Estimates for ideal, clean interfaces

Calculations on tetragonal MnPd(001) grown on cubic Ir(110) with estimated r²SCAN+rVV10 yield a work per unit area to separate the interface into two free surfaces of 5.2 J/m².
With estimated r²SCAN+rVV10, we obtain for B2 TbMg(100) grown on hexagonal LaZn$_{5}$(10$\bar{1}$0) a work per unit area to separate the interface into two free surfaces of 2.5 J/m².
Calculations on cubic LuRh$_{2}$(111) grown on orthorhombic ZnSiN$_{2}$(100) with estimated r²SCAN+rVV10 (remark: this method failed a lab check: work of separation) yield a work per unit area to separate the interface into two free surfaces of 2.79 J/m².
With estimated r²SCAN+rVV10, we obtain for hexagonal MoTe$_{2}$(0001) grown on monoclinic Ga$_{4}$GeO$_{8}$(001) a work per unit area to separate the interface into two free surfaces of 0.38 J/m².
With estimated r²SCAN+rVV10, we obtain for cubic CoSi$_{2}$(110) grown on fcc Au(111) a work per unit area to separate the interface into two free surfaces of 2.63 J/m².
Calculations on P-31m Ta2N(0001) on Fm-3m LaH2(111) with estimated r²SCAN+rVV10 yield a work per unit area to separate the interface into two free surfaces of 2.4 J/m².
With estimated r²SCAN+rVV10, we obtain for Cmcm VB(010) on P-3m1 SrZn2As2(10-11) (remark: this method failed a lab check: work of separation) a work per unit area to separate the interface into two free surfaces of 2.15 J/m².
With estimated r²SCAN+rVV10, we obtain for cubic SrHg(110) grown on hexagonal TaSi$_{2}$(10$\bar{1}$0) a work per unit area to separate the interface into two free surfaces of 2.04 J/m².
With estimated r²SCAN+rVV10, we obtain for rhombohedral Bi(01$\bar{1}$2) grown on cubic Li$_{2}$S(111) (remark: this method failed a lab check: work of separation) a work per unit area to separate the interface into two free surfaces of 0.25 J/m².
With estimated r²SCAN+rVV10, we obtain for TaSi$_{2}$(0001) with a CuAu(101) overlayer (remark: this method has passed no lab check, and failed one on pairs that react) a reversible work per unit area to separate the interface into two free surfaces of 3.14 J/m².
Calculations on 1T-PtTe$_{2}$(0001) grown on hexagonal NiSb(10$\bar{1}$1) with estimated r²SCAN+rVV10 yield a work per unit area to separate the interface into two free surfaces of 1.29 J/m².
Calculations on tetragonal Y$_{2}$BiO$_{2}$(101) grown on orthorhombic CrB(010) with estimated r²SCAN+rVV10 yield a work per unit area to separate the interface into two free surfaces of 1.86 J/m².